Estimated by a model fitted to DFT

Crystal & Space group & System & Theory & Remark & Result \\
\hline
HfO2 & P21/c & P migration by the interstitial mechanism, monoclinic, charge +3 & surrogate r2SCAN & - & migration energy 2.55 eV \\
zinc-blende CdTe & - & Cr interstitial carrying total charge +3 & ML-r2SCAN & - & hopping barrier for long-range diffusion 0.93 eV \\
hexagonal La2O3 & - & interstitial N next to interstitial N & estimated HSE06 & shallow levels aren't counted & location of ε(+3/+2) above the valence band edge 1.54 eV \\
sapphire (Al2O3) & - & Zr on Al's site next to interstitial Co & ML-estimated HSE06 & - & binding energy for all-neutral constituents 1.38 eV \\